Estimated by a model fitted to DFT

At the surrogate HSE06 level, interstitial F next to interstitial H in rock-salt MgO shows an energy lowering upon pairing, F_i(-1) + H_i(-1) → F_i–H_i(-2) of -0.15 eV.
According to surrogate HSE06, Ge on Al's site next to interstitial Be in wurtzite AlN has a binding energy in the neutral charge state of 1.17 eV.